Approximate values from a learned model for possibly hypothetical materials:

ML-r²SCAN predicts that Ag5Au4Al2 [P2/m] has a plasmonic quality −ε1/ε2 at 633 nm of 1.0.
ML-r²SCAN gives Ca8Ir2O [Pbam] a least unscreened plasma energy over polarisations of 1.8 eV.
ML-r²SCAN gives Ni–B–P metallic glass (91 at.% Ni, 3 at.% B and 6 at.% P) (remark: a learned potential made the glass) a mean bond length of 2.45 Å.
ML-r²SCAN+rVV10 shifted to the HSE06 gap predicts that Al5H3AgN6 [P21/c] has an onset of direct absorption at 10 per μm of 3.5 eV.